Surrogate-model predictions

{"formula": "bixbyite In2O3", "case": "C on O's site next to interstitial Cl", "xc": "ML-HSE06", "remark": "shallow levels aren't counted", "+6/+5 thermodynamic level (from VBM) [eV]": 0.8}